formula & symmetry & case & functional & remark & result \\
\hline
TlSn$_{2}$(PO$_{4}$)$_{3}$ & R$\bar{3}$c, #167 & - & ML-r2SCAN & - & m$_{h}$ 4 m_0 \\
Rh$_{4}$Ga$_{3}$Sb (rhodium gallium antimonide) & I4/mmm, #139 & - & ML-r2SCAN & - & resistivity ρ at 300 K 20 μΩ-cm \\
Cr on Si(001), with segregated Sn & - & - & ML-r2SCAN & - & areal energy density of the interface 1.2 J/m^2 \\
WSi$_{2}$ (110)/Li$_{2}$PdO$_{2}$ (001) stack & - & - & ML-r2SCAN+rVV10 with HSE06 band edges & this method failed a lab check & Schottky barrier to the conduction band 1.1 eV \\
LaTe$_{3}$ (lanthanum telluride) & Cmcm, #63 & (021) surface & ML-optB86b-vdW & - & workfunction 5.1 eV \\
RhPtSb (rhodium platinum antimonide) & F$\bar{4}$3m, #216 & (100) surface & ML-r2SCAN & - & E$_{surf}$ 1.2 J/m^2 \\
intermetallic Zn$_{4}$In & Pmma, #51 & - & ML-r2SCAN & - & estimated bandgap 0.0 eV \\
RbAlTe$_{2}$ (rubidium aluminum telluride) & R$\bar{3}$m, #166 & (10$\bar{1}$4) surface & ML-r2SCAN+rVV10 & - & E$_{surf}$ 0.2 J/m^2 \\